About these data: all values are estimated by a machine-learned model of the named method and are neither calculated nor measured. Some random noise has been added.

Within the ML-DFT-HSE06 approximation, the association energy for neutral pair from neutral constituents (positive means attraction) for a Mn–Ag defect pair (Mn_La–Ag_i) in A-lanthanum sesquioxide takes the value 1.8 eV.
If you need the neutral-interstitial binding energy for diamond cubic Si containing an interstitial O atom attached to a dopant-vacancy complex of composition Ge2V, ML-DFT-HSE06 gives 2.6 eV.
Method: ML-DFT-r2SCAN; property: bulk-to-interface segregation energy; structure: an interface between HfMo2 and Si (110) containing Mg occupying one Si site (remark: an idealized interface); value: -4.19 eV.
Based on ML-DFT-r2SCAN, the solute segregation energy (energy with the dopant at its preferred interface site less that with it in the semiconductor) for the Zr_i defect at the junction of YPb2 (relaxed from COD 1523371) and Si (001) (remark: an idealized interface) is estimated at -1.77 eV.
Next is the silicon-rhenium pair (Si(Te)–Re(Cd)) in cubic CdTe, where ML-DFT-HSE06 puts the pairing energy (positive means attraction) for neutral defects at 2.2 eV.
Turning to TiAl (101) in contact with Ta2C (01-12) across an interface containing 8.8 atoms of N per square nanometre (remark: not checked against measurements), the ML-DFT-r2SCAN relaxed interfacial work of separation amounts to about 2.9 J/m².
Going by ML-DFT-r2SCAN, the segregation energy per dopant atom for one Au atom in an interstitial position where Sc3Si5 meets Si (001) (remark: an idealized interface) should be about -2.06 eV.
As for the Cl_i defect at the interface that Si (110) forms with PdGa (remark: an idealized interface), the solute segregation energy (energy with the dopant at its preferred interface site less that with it in the semiconductor) with ML-DFT-r2SCAN comes out at -3.20 eV.
